Neural-network predictions for materials that may not exist (not simulated directly).

We ran ML-DFT-r2SCAN on the ZrZn/Al2O3 interface (remark: a learned potential made the glass) and found that its work of separation with slabs frozen at the interface geometry is 2.06 J/m².

When the La_Mg defect in Ga2MgSe2S2 (space group No. 166) is calculated with ML-r2SCAN+rVV10 with HSE06 band edges (remark: further charges may be stable), the trap level E_t − E_v (1+/0) is 2.37 eV.

When the F-43m AlP(100)/R-3m TlBiS2(10-11) heterojunction, fit 2 is calculated with ML-r2SCAN+rVV10 with HSE06 band edges, the valence band step from TlBiS2 to AlP is -0.51 eV.

We ran ML-DFT-r2SCAN on the manganese indium gallium telluride MnInGaTe4 (space group No. 7) (evaluated at temperature T = 300 K) and found that its lattice thermal conductivity without isotope scattering is 2.67 W m⁻¹ K⁻¹.

When intermetallic Pt2InAl (space group No. 123) is calculated with ML-DFT-PBEsol, the incompressibility is 175 GPa.

When the AgTaO3/SrTi0.25Ge0.75O3 heterojunction, pseudomorphic on LaAl0.25In0.75O3(001) is calculated with an ML model of a dielectric-dependent hybrid + SOC (remark: this method failed a lab check), the conduction band step from AgTaO3 to SrTi0.25Ge0.75O3 is -0.04 eV.

When glassy ZnZrAlOx (Zn:Zr:Al = 42:42:16) is calculated with ML-r2SCAN+rVV10 (remark: a learned potential made the glass), the formation energy is -2.89 eV atom⁻¹.

When the silver magnesium fluoride AgMgF5 (space group No. 15) (evaluated at temperature T = 300 K) is calculated with ML-DFT-r2SCAN, the lattice thermal conductivity without isotope scattering is 3.19 W m⁻¹ K⁻¹.

We ran ML-DFT-r2SCAN on the barium titanium zirconium nitride BaTi30Zr6N39 (space group No. 162) and found that its predicted energy gap is 0.00 eV.

We ran ML-r2SCAN+rVV10 on monolayer ZrNCl on Pd(110) and found that its unrelaxed interfacial cleavage energy is 0.65 J/m².

We ran ML-DFT-r2SCAN on Bi2Ga2Sb2As (space group No. 71) and found that its plasma energy ħω_p is 6.07 eV.

We ran ML-HSE06 + SOC on ZnSe/Si0.90625Sn0.09375 on Ge(110) (remark: this method failed a lab check) and found that its valence band step from Si0.90625Sn0.09375 to ZnSe is -1.11 eV.

When the (111) intermetallic Zr2Mn5Sn3 surface (space group No. 129) is calculated with an ML model of the study of adsorption in HSE06+D4 (starting from r2SCAN's structures), the CO adsorption energy (HSE06+D4) is -2.21 eV.

When the BiGaO3/PbSnO3 heterojunction, pseudomorphic on SrTi0.75Ge0.25O3(001) is calculated with an ML model of a dielectric-dependent hybrid + SOC (remark: this method failed a lab check), the conduction band step from BiGaO3 to PbSnO3 is -0.28 eV.

When the crystalline Re3VC4/Al2O3 interface, with 2 O/nm² at the interface is calculated with ML-DFT-r2SCAN (remark: a learned potential made the glass; this method failed a lab check), the effective work function of the metal on the dielectric is 4.97 eV.

We ran an ML model of a dielectric-dependent hybrid + SOC on the LaInO3/LaGa0.5Sc0.5O3 heterojunction, pseudomorphic on AgNbO3(001) (remark: this method failed a lab check) and found that its conduction band step from LaInO3 to LaGa0.5Sc0.5O3 is 1.42 eV.